These calculated values have been blurred a little, so none is exact

A pair made of an arsenic atom occupying a silicon lattice site and a vanadium atom occupying a silicon lattice site in 4H-carborundum (P6_3mc) was studied in approximate HSE06, where its E(2+/1+) - E_VBM equals 0.68 eV. The C_O-F_O pair in α-Al2O3 was studied in approximate HSE06, where its transition level for +1/0 relative to the VBM equals 3.1 eV. Within approximate HSE06, S occupying one Ge site immediately neighbouring a single Bi atom replacing Ge in diamond-cubic Ge (Fd-3m) is found to have a transition level above valence band (+1/-1) of 1.03 eV. A nearest-neighbor pair of magnesium at a gallium site and cadmium replacing a gallium atom in wurtzite GaN was studied in approximate HSE06, where its transition level above valence band (0/-1) equals 0.25 eV. Within approximate HSE06, a complex of N at an O site and a vacancy on the In site in InGaZnO4 (P2/m) (an ordered alloy) is found to have a transition level for +1/0 relative to the VBM of 2.56 eV. The first-neighbour pair formed by the Te_P substitutional defect and an empty Ga lattice site in zinc-blende GaP was studied in approximate HSE06, where its 0/-1 thermodynamic level (from VBM) equals 0.28 eV. Within approximate HSE06, Al in place of one Si atom next to substitutional N on the O sublattice in alpha-quartz SiO2 is found to have a 0/-1 charge-state transition energy above the VBM of 3.07 eV. The W monovacancy adjacent to the N_Se substitutional defect in bulk 2H-WSe2 was studied in approximate HSE06, where its ε(-1/-2) − E_V equals 1.27 eV. The P_Si-P_Si pair in zircon, ZrSiO4 was studied in approximate HSE06, where its E(+2/0) − E_VBM equals 5.45 eV. A complex of Si substituting for Sc and interstitial H in cubic Sc2O3 (Ia-3) was studied in approximate HSE06, where its E(+2/0) − E_VBM equals 3.66 eV. Within approximate HSE06, the V_O-V_O complex in rhombohedral LaAlO3 (R-3c) is found to have a location of ε(+1/0) above the valence band edge of 3.72 eV. Within approximate HSE06, Cl on S's site next to a vacancy of S in zinc-blende ZnS is found to have a ε(+3/+1) − E_V of 1.44 eV. Within approximate HSE06, interstitial H next to interstitial N in wurtzite AlN (P63mc) is found to have a transition level for +2/+1 relative to the VBM of 0.6 eV. Within approximate HSE06, a Ga vacancy beside Si replacing an In atom in CuAu-I ordered InGaAs2 (an ordered alloy) (remark: Si_In–v_Ga(0) may not be converged; Si_In–v_Ga can rearrange into a lower defect) is found to have a position of the 0/-1 level above the VBM of -0.09 eV.